The numbers that follow are not calculations or measurements: all are machine-learned estimates of what the specified method would give. Some random noise has been added.

Note on the VRh3 (relaxed from COD 1523066)/Ge(001) interface with a substitutional Ga atom (remark: an idealized interface): interface segregation energy (referenced to the dopant inside the semiconductor, negative if the best interface site attracts it) with surrogate r2SCAN is about -0.5 eV.
When the Ru_i defect in the interfacial region of Yb (fcc)/Si(001) (remark: an idealized interface) is treated with surrogate r2SCAN, the solute segregation energy (energy with the dopant at its preferred interface site less that with it in the semiconductor) is about -1.5 eV.
The surrogate r2SCAN prediction for the interface segregation energy of a single P atom replacing Si at the Si(001) face beneath a layer of Li (bcc) (remark: an idealized interface) is about -1.2 eV.
We consider an interface between Au and Si(111) containing the O_i defect (remark: an idealized interface), for which the surrogate r2SCAN interfacial segregation energy is -0.4 eV.
Here the minimum segregation energy (interface minus semiconductor interior, at the most favourable site) for a substitutional Ge atom where Rh2Sn (relaxed from COD 1522864) meets Si(111) (remark: an idealized interface) is given by surrogate r2SCAN as 0.0 eV.
The surrogate r2SCAN value of the dopant segregation energy for the N interstitial at the buried interface of Nb2AlC-covered Ge(110) (remark: an idealized interface) is -2.9 eV.
System: the Co_i defect at an interface site in the Ta3Sn/Si(111) stack (remark: an idealized interface); functional: surrogate r2SCAN; segregation energy (dopant energy at the best interface site minus that inside the semiconductor): -2.65 eV.
The segregation energy (negative when the best interface site is more stable than a site inside the semiconductor) obtained with surrogate r2SCAN for NbGe2 on Si(111) with Al occupying one Si site at the interface (remark: an idealized interface) is about -1.2 eV.
Here the segregation energy per atom (most stable interface position minus a position inside the semiconductor) for the S-on-Si substitution placed at the CaSi-on-Si(110) interface (remark: an idealized interface) is given by surrogate r2SCAN as -2.3 eV.
Property: interface segregation energy (referenced to the dopant inside the semiconductor, negative if the best interface site attracts it); system: S at an interstitial site at an interface site in the LaGe/Si(110) stack (remark: an idealized interface); surrogate r2SCAN value: about -3.6 eV.
The entry for Ir2Si on Ge(110) with P on a host lattice site at the interface (remark: an idealized interface) records the surrogate r2SCAN segregation energy as -1.4 eV.
We consider the Ni_i defect at the interface that Si(001) forms with Gd (remark: an idealized interface), for which the surrogate r2SCAN solute segregation energy (energy with the dopant at its preferred interface site less that with it in the semiconductor) is -2.17 eV.
If surrogate r2SCAN is used for substitutional Al at the interface of BaSi6 on Si(001) (remark: an idealized interface), the resulting segregation energy per dopant atom is about -0.9 eV.
